Calculated results with some random noise added

[approximate HSE06] m-HfO2, substitutional Nb on the Hf sublattice beside F in place of one O atom: pair binding energy at total charge +2 = -0.67 eV